Surrogate-model predictions for possibly hypothetical materials.

We ran ML-r2SCAN on a learned potential's paths on O diffusion via vacancies in orthorhombic ScInO3 (space group #62) (ion charge: -2, path: the easiest) and found that its migration barrier is 0.6 eV.